ML-r2SCAN gives a stack with a mixed oxide of cerium (75%) and phosphorus (25%) between amorphous SiO₂ and amorphous HfO₂ (remark: a learned potential made the glass; this method failed a lab check; the HfO2 is largely crystalline) a ΔVth of -0.562 V. ML-r2SCAN predicts that zinc in tantalum at 550 K has a GB segregation free energy of -0.81 eV. ML-HSE06 with spin–orbit coupling gives the InₓGa₁₋ₓP (x = 0.3125)–AlAs₁₋ₓPₓ (x = 0.5) heterointerface, strained to InP (001) (remark: this method failed a lab check) a conduction band discontinuity ΔEc (positive if higher in AlAs₀.₅P₀.₅) of -0.12 eV. ML-r2SCAN predicts that Sc₃ON (space group Fddd) has a B0 of 136 GPa. ML-r2SCAN gives crystalline AgZrN2 on amorphous ZrO2 (remark: a learned potential made the glass) a W_sep (unrelaxed) of 2.34 J/m². ML-r2SCAN with HSE06 band edges predicts that an IrGa/c-BN(110) Schottky contact (remark: this method failed a lab check) has a Schottky barrier to the conduction band of 2.85 eV. ML-r2SCAN+rVV10 predicts that Ge₂₅Te₅₈Se₁₇ glass (at.%) (remark: a learned potential made the glass) has a ΔEf of 0.01 eV atom⁻¹. ML-HSE06 gives chromium on the tellurium site in TeSe₂ (space group R3̄m) (remark: further charges may be stable) a (+/0) thermodynamic transition level above the valence band edge of 0.01 eV. ML-r2SCAN+rVV10 predicts that Sb₃₄P₂₁Se₂₅S₂₀ glass (at.%) (remark: a learned potential made the glass) has a ρ of 4.44 g cm⁻³. ML-r2SCAN+U gives Ca2Zn2Si4O11(OH)4·2H2O (space group C2) (remark: without LO-TO splitting) a highest Γ-point phonon frequency of 3775 cm-1. an ML model of a learned potential gives SiO₂–Y₂O₃ glass (72.6 mol% SiO₂, 27.4 mol% Y₂O₃) a ρ of 3.59 g cm⁻³. ML-r2SCAN on a learned potential's paths predicts that O migration by the interstitial mechanism in Zn3GaO4 (space group I-42m) (path: the easiest) has a barrier height for migration of 0.81 eV.